Machine-learning estimates, not calculations

[surrogate r2SCAN+rVV10] Pm-3m LaPb3(100) on P-3m1 MgI2(0001) (remark: this method failed a lab check: work of separation): work of separation = 0.28 J/m²
[surrogate r2SCAN+rVV10] AuSn4(010) on top of VIr3(111): work of separation = 2.72 J/m²
[surrogate r2SCAN+rVV10] I4/m Nb5Te4(110) on Fm-3m CaS(100) (remark: this method failed a lab check: work of separation): work of separation = 0.32 J/m²
[surrogate r2SCAN+rVV10] Sr3Ti2O7(001) on top of Ge(100): work of separation = 1.55 J/m²
[surrogate r2SCAN+rVV10] MgAg(111) on top of Li2Se(111) (remark: this method failed a lab check: work of separation): work of separation = 0.64 J/m²
[surrogate r2SCAN+rVV10] NbRh3(100) on top of InSb(110) (remark: this method failed a lab check: work of separation): work of separation = 2.74 J/m²
[surrogate r2SCAN+rVV10] CrN(100) on top of BaCu2O2(001): work of separation = 1.37 J/m²
[surrogate r2SCAN+rVV10] Ti3InN(100) on top of IrSi(011): work of separation = 3.71 J/m²
[surrogate r2SCAN+rVV10] Ba2NF(0001) on top of NaHoS2(0001): work of separation = 0.54 J/m²
[surrogate r2SCAN+rVV10] Ti3AlN(100) on top of Nb3B2(100): work of separation = 3.79 J/m²
[surrogate r2SCAN+rVV10] CaTi2O4(010) on top of BaPd(111): work of separation = 1.48 J/m²
[surrogate r2SCAN+rVV10] P63/mmc Mg(10-10) on Pnma Ca2Sn(001) (remark: this method failed a lab check: work of separation): work of separation = 1.05 J/m²
[surrogate r2SCAN+rVV10] Hf5Si3(10-10) on top of ZnSnP2(110) (remark: this method failed a lab check: work of separation): work of separation = 2.82 J/m²
[surrogate r2SCAN+rVV10] CoB(110) on top of RbMnF3(100) (remark: this method failed a lab check: work of separation): work of separation = 1.25 J/m²
[surrogate r2SCAN+rVV10] TiO2(110) (P42/mnm) on top of CaCN2(01-12): work of separation = 0.73 J/m²
[surrogate r2SCAN+rVV10] CoGa(110) on top of Al(100): work of separation = 2.87 J/m²
[surrogate r2SCAN+rVV10] MnAs(10-10) on top of FeP2(101) (remark: this method failed a lab check: work of separation): work of separation = 1.94 J/m²
[surrogate r2SCAN+rVV10] Ba3TiS5(001) on top of cubic GeTe(100): work of separation = 0.7 J/m²
[surrogate r2SCAN+rVV10] Ir2P(100) on top of TiSi2(010) (Cmcm): work of separation = 5.61 J/m²
[surrogate r2SCAN+rVV10] YB2(10-11) on top of LaSn3(110): work of separation = 2.17 J/m²
[surrogate r2SCAN+rVV10] SrMg(111) on top of CdCl2(0001) (remark: this method failed a lab check: work of separation): work of separation = 0.49 J/m²
[surrogate r2SCAN+rVV10] P4/nmm Ta2Se(001) on Pnma Pt2Ge3(201): work of separation = 0.71 J/m²
[surrogate r2SCAN+rVV10] Na(110) on top of PbI2(0001) [4H polytype] (remark: this method failed a lab check: work of separation): work of separation = 0.21 J/m²
[surrogate r2SCAN+rVV10] LaSe(100) on top of MgTa2O6(100) (remark: this method failed a lab check: work of separation): work of separation = 1.02 J/m²